Predictions of a model fitted to DFT (not simulated directly).

Compound, Space group, Theory, Remark, top zone-centre optical mode [1/cm]
FrLiSO3·2H2O, Cm, ML-DFT-r2SCAN, without LO-TO splitting, 3367
cubic molybdenum iron arsenide MoFeAs, F-43m, ML-DFT-r2SCAN, without LO-TO splitting, 279
triclinic cobalt nickel silver fluoride Co2Ni3Ag2F14, P1, ML-r2SCAN+U, without LO-TO splitting, 535
orthorhombic NiTeSe, Pnma, ML-DFT-r2SCAN, without LO-TO splitting, 230
tetragonal barium niobium oxide Ba2Nb2O7, I-4, ML-DFT-r2SCAN, without LO-TO splitting, 854
monoclinic barium chromium zirconium oxide Ba3Cr2ZrO9, C2, ML-r2SCAN+U, without LO-TO splitting, 759
triclinic palladium indium fluoride Pd2InF7, P1, ML-DFT-r2SCAN, without LO-TO splitting, 543
orthorhombic magnesium orthostannate, Cmc21, ML-PBEsol+U, without LO-TO splitting, 692
orthorhombic La3AsSe6, Cmc21, ML-r2SCAN+rVV10, without LO-TO splitting, 232
monoclinic KHoTl8Se2S6, C2/c, ML-r2SCAN+rVV10, without LO-TO splitting, 271
orthorhombic strontium molybdenum fluoride SrMo2F8, Immm, ML-r2SCAN+U, without LO-TO splitting, 578
tetragonal Cs5IO6, I-42m, ML-DFT-r2SCAN, without LO-TO splitting, 653
triclinic Ta4Ti7Mn5Ni2O32, P-1, ML-r2SCAN+U, without LO-TO splitting, 830
sulphotsumoite (Bi3Te2S), -, ML-r2SCAN+rVV10, without LO-TO splitting, 208
orthorhombic Ga2SiS5, C2221, ML-DFT-r2SCAN, without LO-TO splitting, 557
orthorhombic aluminum orthotantalate, Cmmm, ML-DFT-r2SCAN, without LO-TO splitting, 868